Crystal; Symmetry; Method; Remark; top zone-centre optical mode [1/cm]
ZnLuAlO4; Cmcm; ML-HSE06; without LO-TO splitting; 811
orthorhombic Cr3Tm2O12; Fddd; ML-r2SCAN; without LO-TO splitting; 1027
Ca2ZnBi2; Cmc21; ML-r2SCAN+rVV10; without LO-TO splitting; 219
CdGa4O7; C2/c; ML-r2SCAN; without LO-TO splitting; 811
tetragonal Rb4OI2; I4/mmm; ML-HSE06; without LO-TO splitting; 251
monoclinic SnAlSbSe; Cm; ML-r2SCAN+rVV10; without LO-TO splitting; 359
orthorhombic BiPrO3; Pnma; ML-r2SCAN+U; without LO-TO splitting; 558
monoclinic CH2HgN5; P2_1/c; ML-r2SCAN+rVV10; without LO-TO splitting; 3235